Calculated results with some random noise added

[approximate HSE06] 4H-SiC [P6₃mc, No. 186], substitutional nitrogen impurity at the carbon site paired with a substitutional phosphorus impurity at the silicon site: (2+/0) transition level above the valence band = 1.94 eV
[approximate HSE06] monoclinic HfO2 [P21/c], Al on Hf's site next to Sn on Hf's site: (0/−) acceptor level above the valence band = 0.66 eV